Estimates, from a fitted model

Columns: ML-estimated Knoop hardness [GPa]; ML-estimated Young's modulus [GPa]
Ag4V | 1.7 103
NbPr0.2TiZr0.8 | 3.1 76
Ag₃PS₃ (R3c) | 1.3 22.2
Zr₀.₅Ti₀.₅B | 22 363
NdGaIn | 2.7 106
B₂Te | 10 142
ScMnAu₄ | 2.9 128
Zr3SnO8 | 10 204
CsSe2 | 0.8 16.5
Nd8Zr2MnSnO19 | 7.7 169
Re₃P₇ | 15 344
Er₂BeP₂Ru₂ | 8 185
LaNd₂NbO₇ | 7.0 171
Pt₂SB₄ | 12 212
DyS₁₂ | 1.1 20.4
TiPdIrAl | 6.9 173
Ti0.9W0.1C | 31 480
V5B2P | 18 396
Ca₀.₀₃Mg₀.₉₇SiN₂Yb₀.₀₂O₀.₀₃ | 16 260
Nb0.96Re0.04 | 1.6 97
CeSiRh3 (Pm-3m) | 5.8 147
Co₀.₄₁Fe₀.₅₉Ge | 7.0 188
TbSiRh₃ | 5.7 195
TeP₂O₆ | 5.0 56
Pd₄Zn₇ (C2/m) | 4.1 131
Ba₃P₂ (barium phosphide) | 2.1 42.5
PrCoC₂ | 10 194
LuRh₃ (Pm-3m) | 2.1 210
Ba₃Mg₀.₈Co₀.₂Ta₂O₉ | 10 202
Al₂.₇₇₆Co₄.₈₉₁₅Fe₀.₂₅₇₅Nb₀.₀₇₂B₀.₀₀₃ | 7.2 222
SrNdCuSe3 | 2.2 67